Rough figures, taken from calculations and perturbed at random.

The E_bind (> 0 is attractive) for (Hf_Ge–V_Ge) (q = -4) formed from Hf_Ge (q = 0) + V_Ge (q = -4) obtained with approximate PBE0 for a Hf atom occupying a Ge lattice site paired with a Ge-site vacancy (Hf_Ge–V_Ge) in α-quartz germanium dioxide (remark: Hf_Ge–v_Ge(-4) may not be converged; v_Ge(-4) may not be converged; v_Ge can rearrange into a lower defect) is about 1.3 eV.
If you need the W_sep for Al3Sc(111) on TaN(110) (rock salt structure) (remark: this method failed its lab check), approximate r2SCAN+rVV10 gives 3.10 J m⁻².
Within approximate HSE06, the migration energy in the (0 0 1) plane for Si hopping between interstitial positions in tetragonal tin monoxide (neutral) (remark: In r2SCAN a form with the displaced host atom further from the guest, or the host further rearranged, lies up to 0.2 eV below the lowest compact form; In r2SCAN, at the lowest form, the triplet lies only +0.07 eV from the closed shell before it relaxes, and no path was calculated in it) comes to 2.34 eV.
The predicted change in n-type Schottky barrier height for antimony incorporated in the film on the silicon site surrounded by 4 titanium and 2 silicon atoms (site 10) in sample 18 of silicon contacted with amorphous Ti₀.₅₀Si₀.₅₀, using approximate r2SCAN (VASP, relaxed), is about -0.09 eV.
For the metastable E_c − ε(-/2-) for an O interstitial paired with an O interstitial (Oᵢ–Oᵢ) in polar orthorhombic hafnium oxide (Pca2₁), the approximate HSE06 value is about 4.8 eV.
The barrier height for holes going from the film to the substrate obtained with approximate r2SCAN+rVV10 with HSE06 band edges for R-3m Sr2NI(0001) on F-43m GaP(111)B is about -1.57 eV.
Our approximate r2SCAN estimate of the 3D migration energy barrier E_m for N hopping between interstitial positions in rutile germanium dioxide (+1 charge state) is 1.14 eV.
Checked the approximate HSE06 E_bind (> 0 is attractive) for neutral pair from neutral constituents for an O atom occupying an As lattice site paired with interstitial H (O_As–Hᵢ) in zinc blende gallium arsenide and got 2.47 eV.
Question: For a S atom occupying a C lattice site paired with a C-site vacancy (S_C–V_C) in 4H-silicon carbide, what is the E_bind (> 0 is attractive) for (S_C–V_C) (q = 0) formed from S_C (q = +1) + V_C (q = -1) in approximate HSE06? Answer: about 3.29 eV.
What does approximate dielectric-dependent hybrid + SOC give for the barrier height for holes going from the first layer to the second layer of β-Al0.25Ga1.75O3/β-Al1.5Ga0.5O3 on β-Al0.25Ga1.75O3(010) (remark: this method failed a lab check: barrier for holes)? 0.12 eV.
The approximate r2SCAN+rVV10 with HSE06 band edges barrier height for electrons going from the bottom layer to the top layer for a bilayer with PtS₂ on top of MoSi₂N₄ is about -0.77 eV.
In the case of a N atom occupying an O lattice site paired with a N atom occupying an O lattice site (N_O–N_O) in α-quartz germanium dioxide (P3₁21), the ε(0/2-) − E_v from approximate HSE06 is about 4.8 eV.
We report the approximate HSE06 + SOC barrier height for holes going from the first layer to the second layer for the In₀.₀₆₂₅Al₀.₉₃₇₅As₀.₆₈₇₅P₀.₃₁₂₅/GaAs heterojunction, strained to GaAs (001) as about -0.80 eV.
The table lists the approximate r2SCAN+rVV10 with HSE06 band edges barrier height for holes going from the bottom layer to the top layer for a bilayer with Mo₀.₅W₀.₅Te₂ on top of WSTe (remark: this method failed a lab check: barrier for holes) as 0.25 eV.
In the approximate r2SCAN description of a La atom occupying a Zr lattice site paired with a Mg atom occupying a Zr lattice site (La_Zr–Mg_Zr) in baddeleyite (zirconia), the E_bind (> 0 is attractive) for (La_Zr–Mg_Zr) (q = -3) formed from La_Zr (q = -1) + Mg_Zr (q = -2) is about -0.2 eV.
